{"formula": "TaNbOs6Ir2", "sg": "C2", "xc": "ML-r2SCAN", "bare plasma frequency ωpl [eV]": 4.3}
{"formula": "β-AlGaO3/β-Al0.75In0.25GaO3 on β-Al0.25Ga1.75O3(−201)", "xc": "an ML model of a dielectric-dependent hybrid+SOC", "remark": "this method failed a lab check", "valence band lineup (β-AlGaO3 measured from β-Al0.75In0.25GaO3) [eV]": -0.3}
{"formula": "FeGeSiP3", "sg": "Cm", "xc": "ML-HSE06", "predicted Eg [eV]": 0.5}
{"formula": "La2Pt2Zn", "sg": "No. 127", "xc": "ML-r2SCAN", "bulk modulus [GPa]": 87}
{"formula": "MgCo4(As2O7)4", "sg": "No. 1", "xc": "ML-r2SCAN+U", "predicted Eg [eV]": 0.9}
{"formula": "amorphous Mg0.6Ge0.39Al0.01O1.2N0.13", "xc": "an ML model of a learned potential", "density ρ [g cm⁻³]": 3.4}
{"formula": "Sc8AuSe4S3", "sg": "No. 166", "xc": "ML-r2SCAN", "bulk modulus [GPa]": 90}
{"formula": "TiGeMoO6", "sg": "No. 163", "case": "(0001)-oriented surface", "xc": "ML-r2SCAN", "surface energy per unit area [J/m²]": 1.0}
{"formula": "Ba3Pt7In2", "sg": "R-3m", "xc": "ML-r2SCAN", "intrinsic resistivity at 300 K [μΩ-cm]": 38}
{"formula": "AlSb0.9375As0.0625/Zn0.75Mg0.25Se0.3125Te0.6875 heterostructure on a (110) GaAs0.3125Sb0.6875 substrate", "xc": "ML-HSE06+SOC", "remark": "this method failed a lab check", "conduction band lineup (Zn0.75Mg0.25Se0.3125Te0.6875 measured from AlAs0.0625Sb0.9375) [eV]": 0.0}
{"formula": "vanadium disilicide/aluminum nitride (10-10) stack", "xc": "ML-r2SCAN", "γ_int [J/m²]": 2.7}
{"formula": "gallium phosphide (100) (F-43m) with a hafnium diboride (0001) (P6/mmm) overlayer, fit 2", "xc": "ML-r2SCAN+rVV10 with HSE06 band edges", "remark": "this method failed a lab check", "n-type Schottky barrier [eV]": 1.4}
{"formula": "Li3U2TaAs4Pb4O24", "sg": "P-1", "xc": "ML-r2SCAN", "remark": "without LO-TO splitting", "highest optical phonon frequency at Γ [cm-1]": 916}
{"formula": "AlP0.6875As0.3125/gallium arsenide heterostructure on a (001) AlP substrate", "xc": "ML-HSE06+SOC", "remark": "this method failed a lab check", "conduction band lineup (GaAs measured from AlAs0.3125P0.6875) [eV]": 0.5}
{"formula": "AgAlTeSe", "sg": "No. 24", "case": "(011)-oriented surface", "xc": "ML-r2SCAN", "surface energy per unit area [J/m²]": 0.4}
{"formula": "SrMn2O4(O2)2", "sg": "No. 70", "xc": "ML-r2SCAN and HSE06", "high-frequency dielectric constant": 4.3}
{"formula": "Mg2ZnSeS2", "sg": "No. 36", "case": "substitutional arsenic on the selenium site", "xc": "ML-HSE06", "remark": "further charges may be stable", "E(0/-1) - E_VBM [eV]": 1.6}
{"formula": "La2AuGa", "sg": "No. 123", "xc": "ML-r2SCAN", "predicted Eg [eV]": 0.0}
{"formula": "amorphous SiO2/HfO2 with an oxide layer of 50% Nb and 50% Ta", "xc": "ML-r2SCAN", "remark": "a learned potential made the glass; this method failed a lab check; the HfO2 is largely crystalline", "threshold voltage shift ΔVth [V]": -0.22}
{"formula": "amorphous Si0.51Y0.49O0.57N0.79", "xc": "ML-r2SCAN+rVV10", "remark": "a learned potential made the glass", "density ρ [g cm⁻³]": 4.2}
{"formula": "Ag2SiTe3", "sg": "No. 136", "case": "(101)-oriented surface", "xc": "ML-r2SCAN", "VBM depth below vacuum [eV]": 5.1}
{"formula": "HfTiO4", "sg": "Pmma", "case": "(011) surface", "xc": "an ML model of the study of adsorption in HSE06+D4 (starting from r2SCAN's structures)", "adsorption energy of fluorine from HSE06 with the D4 dispersion correction [eV]": 1.5}
{"formula": "Cs2Si", "sg": "No. 2", "case": "(110)-oriented surface", "xc": "ML-r2SCAN", "surface energy per unit area [J/m²]": 0.1}
{"formula": "SrLaSbTe", "sg": "No. 160", "case": "substitutional copper on the antimony site", "xc": "ML-r2SCAN+rVV10 with HSE06 band edges", "remark": "further charges may be stable", "E(+1/0) - E_VBM [eV]": 0.2}